{"formula": "SiNi–a-ZrO2 interface", "xc": "ML-r2SCAN meta-GGA", "remark": "a learned potential made the glass; this method failed a lab check", "WF_eff [eV]": 4.04}
{"formula": "crystalline MgTc–a-ZrO2 interface", "xc": "ML-r2SCAN meta-GGA", "remark": "a learned potential made the glass; this method failed a lab check", "WF_eff [eV]": 3.60}
{"formula": "crystalline NbTaN2 on amorphous ZrO2", "xc": "ML-r2SCAN meta-GGA", "remark": "a learned potential made the glass; this method failed a lab check", "WF_eff [eV]": 3.89}
{"formula": "Y3Pt on amorphous HfO2 with 7 O/nm² between them", "xc": "ML-r2SCAN meta-GGA", "remark": "a learned potential made the glass; this method failed a lab check", "WF_eff [eV]": 3.34}
{"formula": "AgCd–a-SiO2 interface", "xc": "ML-r2SCAN meta-GGA", "remark": "a learned potential made the glass; this method failed a lab check", "WF_eff [eV]": 3.88}
{"formula": "Ir3Sc–a-Al2O3 interface", "xc": "ML-r2SCAN meta-GGA", "remark": "a learned potential made the glass; this method failed a lab check", "WF_eff [eV]": 4.20}
{"formula": "largely disordered BeIr on amorphous ZrO2 with 7 O/nm² between them", "xc": "ML-r2SCAN meta-GGA", "remark": "a learned potential made the glass; this method failed a lab check", "WF_eff [eV]": 4.58}
{"formula": "AlOs on amorphous ZrO2", "xc": "ML-r2SCAN meta-GGA", "remark": "a learned potential made the glass; this method failed a lab check", "WF_eff [eV]": 3.88}